Estimated by a model fitted to DFT

Task: estimate the ML-predicted HSE06 result for the Al_{Ga}–K_{i} complex in zinc-blende gallium monophosphide.
Answer: binding energy (positive if they attract) (between neutral defects) 0.05 eV

Q: What does ML-estimated HSE06 give for As on Al's site next to B on Al's site in alpha-Al2O3 (R-3c)?
A: The binding energy (positive if they attract) (Fermi level at the valence band's top) is -0.52 eV.

Q: What does ML-HSE06 give for the Na_{Ti}–Fe_{i} complex in rutile titanium(IV) oxide (#136) (remark: shallow levels aren't counted)?
A: The transition level above valence band (-1/-2) is 2.11 eV.

Task: estimate the surrogate HSE06 result for the C_{N}–Zr_{Si} complex in beta-trisilicon tetranitride (remark: shallow levels aren't counted).
Answer: transition level above valence band (0/-1) 1.87 eV